Machine-learning estimates, not calculations

Crystal & Symmetry & System & Functional & Result \\
\hline
zinc-blende CdTe & F-43m, no. 216 & Al replacing Cd adjacent to interstitial vanadium & estimated hybrid DFT (HSE06) & binding energy of the complex ((Al_Cd–vanadium_i)⁺³ from Al_Cd⁺¹ + vanadium_i⁺², > 0 is attractive) -0.54 eV \\
α-SnO & P4/nmm, no. 129 & Lu_Sn–Na_i complex & ML-estimated hybrid DFT (HSE06) & binding energy of the complex ((Lu_Sn–Na_i)⁰ from Lu_Sn⁻¹ + Na_i⁺¹, > 0 is attractive) 0.34 eV \\
sinoite (Si2N2O) & - & N_O–Cu_i complex & ML-predicted hybrid DFT (HSE06) & binding energy of the complex ((N_O–Cu_i)⁺² from N_O⁰ + Cu_i⁺², > 0 is attractive) 0.6 eV \\
Cu2O & Pn-3m & As on Cu's site next to Na on Cu's site & estimated hybrid DFT (HSE06) & binding energy of the complex (neutral defects, > 0 is attractive) 0.23 eV \\
alpha-CaF2 & - & Nb_Ca–Se_F complex & estimated hybrid DFT (HSE06) & binding energy of the complex ((Nb_Ca–Se_F)⁻¹ from Nb_Ca⁰ + Se_F⁻¹, > 0 is attractive) 1.1 eV \\
ZnTe (zinc telluride) & F-43m, no. 216 & S_Te–H_i complex & ML-estimated hybrid DFT (HSE06) & binding energy of the complex ((S_Te–H_i)⁺¹ from S_Te⁰ + H_i⁺¹, > 0 is attractive) 0.65 eV \\
α-quartz GeO2 & - & Al_Ge–Lu_Ge complex & estimated hybrid DFT (HSE06) & binding energy of the complex ((Al_Ge–Lu_Ge)⁻¹ from Al_Ge⁻¹ + Lu_Ge⁰, > 0 is attractive) 0.65 eV \\
InGaZnO4 (indium gallium zinc oxide) & P2/m, no. 10 & Sr_In–K_i complex, modeled as an ordered alloy & estimated hybrid DFT (HSE06) & binding energy of the complex ((Sr_In–K_i)⁰ from Sr_In⁻¹ + K_i⁺¹, > 0 is attractive) 0.49 eV \\